# Neural-network predictions for known or invented materials (not first-principles results)

TiPdCu2 (P2/m) / ML-DFT (r2SCAN) / estimated E_gap 0.00 eV